{"compound": "BaRuIrGe2", "space_group": "I-4m2", "system": "(100) surface", "method": "an ML model of the study of adsorption in HSE06 (starting from r2SCAN's structures)", "adsorption energy of CO by HSE06 [eV]": -2.59}
{"compound": "SrMgPd5P2", "space_group": "P4/mmm", "system": "(105) surface", "method": "ML-RPBE", "adsorption energy of H by RPBE [eV]": -0.35}
{"compound": "Pd3Pt4Sb", "space_group": "I4/mmm", "system": "(001) surface", "method": "ML-r2SCAN meta-GGA", "adsorption energy of H2O by r2SCAN [eV]": -0.36}
{"compound": "Zn₅Cu₂Ru", "space_group": "I4/mmm, #139", "system": "(114) surface plane", "method": "ML-r2SCAN meta-GGA", "adsorption energy of C by r2SCAN [eV]": 2.90}
{"compound": "Ni2Ge3O8", "space_group": "C2/m", "system": "(100) surface", "method": "an ML model of the study of adsorption in HSE06 (starting from r2SCAN's structures)", "adsorption energy of CO by HSE06 [eV]": -0.44}
{"compound": "PdS (palladium sulfide)", "space_group": "P4₂/m, #84", "system": "(100) surface plane", "method": "an ML model of the study of adsorption in HSE06+D4 (starting from r2SCAN's structures)", "adsorption energy of C by HSE06+D4 [eV]": 3.53}
{"compound": "Ti3SnN", "space_group": "Pm-3m", "system": "(110) surface", "method": "ML-RPBE", "adsorption energy of OOH by RPBE [eV]": 1.54}
{"compound": "AuAgSe", "space_group": "P2₁, #4", "system": "(100) surface plane", "method": "ML-RPBE", "adsorption energy of C by RPBE [eV]": 4.67}
{"compound": "Mg₂Sr₃", "space_group": "R3̄m, #166", "system": "(0001) surface plane", "method": "an ML model of the study of adsorption in HSE06+D4 (starting from r2SCAN's structures)", "adsorption energy of N by HSE06+D4 [eV]": -1.38}
{"compound": "Rh3S2", "space_group": "Cmcm", "system": "(110) surface", "method": "ML-RPBE", "adsorption energy of O by RPBE [eV]": 1.18}
{"compound": "Pd₂TaSe₄", "space_group": "Pmc2₁, #26", "system": "(010) surface plane", "method": "ML-BEEF-vdW, on RPBE's structures", "adsorption energy of OH by BEEF-vdW [eV]": 0.88}
{"compound": "NbTi₂Ge", "space_group": "P4/mmm, #123", "system": "(110) surface plane", "method": "ML-RPBE", "adsorption energy of N by RPBE [eV]": -2.55}
{"compound": "Ta₅B₂As", "space_group": "I4/mcm, #140", "system": "(001) surface plane", "method": "an ML model of the study of adsorption in HSE06+D4 (starting from r2SCAN+rVV10's structures)", "adsorption energy of H by HSE06+D4 [eV]": -1.42}
{"compound": "Ti₅MgC₄", "space_group": "C2/m, #12", "system": "(100) surface plane", "method": "ML-RPBE", "adsorption energy of O by RPBE [eV]": -3.18}
{"compound": "Ba13Sr2Zn4Au2", "space_group": "P4/mmm", "system": "(112) surface", "method": "an ML model of the study of adsorption in HSE06 (starting from r2SCAN's structures)", "adsorption energy of H by HSE06 [eV]": -0.69}
{"compound": "Mn₃S", "space_group": "Pm3̄n, #223", "system": "(110) surface plane", "method": "ML-RPBE", "adsorption energy of N by RPBE [eV]": -0.84}